Predictions of a model fitted to DFT for real and hypothetical materials.

With ML-r2SCAN, we obtain for Ga11Cu9Zn4 in Cmmm a formation energy of 0.0 eV per atom. Calculations on amorphous Si0.85H0.06N0.06Hf0.03 (ρ = 2.167 g/cm³) with ML-r²SCAN+rVV10 (remark: a learned potential made the glass) yield a formation energy of 0.1 eV/atom.